Estimates from a network trained on simulations for materials that may not exist (not calculations):

With ML-DFT-HSE06, we obtain for amorphous Ge0.35Se0.31S0.21Si0.13 (remark: a learned potential made the glass) a predicted electronic gap not counting tail states of 2.13 eV.
With ML-DFT-HSE06, we obtain for amorphous Se0.66Sb0.24Ge0.1 (remark: a learned potential made the glass) a predicted electronic gap not counting tail states of 1.96 eV.
Calculations on amorphous Si0.83Sc0.17Ox with ML-DFT-r2SCAN (remark: a learned potential made the glass) yield a predicted bandgap with tail states of 4.55 eV.
Calculations on amorphous As0.41Te0.3Se0.29 with ML-DFT-HSE06 (remark: a learned potential made the glass) yield a predicted electronic gap not counting tail states of 1.67 eV.
Calculations on amorphous Ge53Ta42Y5 oxide with ML-DFT-r2SCAN (remark: a learned potential made the glass) yield a predicted bandgap with tail states of 3.85 eV.
Calculations on amorphous As0.45Se0.33Te0.1Ga0.08Si0.04 with ML-DFT-HSE06 (remark: a learned potential made the glass) yield a predicted electronic gap not counting tail states of 1.85 eV.
Calculations on amorphous Si0.89Y0.11Ox with ML-DFT-HSE06 (remark: a learned potential made the glass) yield a predicted bandgap with tail states of 6.13 eV.
With ML-DFT-HSE06, we obtain for amorphous tin magnesium tantalum oxynitride (Sn0.49Mg0.42Ta0.09O1.438N0.125) (remark: a learned potential made the glass) a predicted bandgap with tail states of 3.52 eV.
Calculations on amorphous silicon scandium yttrium oxynitride (Si0.61Sc0.22Y0.17O1.268N0.358) with ML-DFT-r2SCAN (remark: a learned potential made the glass) yield a predicted bandgap with tail states of 3.52 eV.
Calculations on amorphous Te0.47Ge0.33Sb0.2 with ML-r²SCAN+D3 (remark: a learned potential made the glass) yield a predicted electronic gap not counting tail states of 0.93 eV.
With ML-DFT-r2SCAN, we obtain for amorphous silicon strontium magnesium oxynitride (Si0.85Sr0.09Mg0.06O1.212N0.426) (remark: a learned potential made the glass) a predicted bandgap with tail states of 3.61 eV.
Calculations on amorphous La48Al39As13 oxide with ML-DFT-r2SCAN (remark: a learned potential made the glass) yield a predicted bandgap with tail states of 4.02 eV.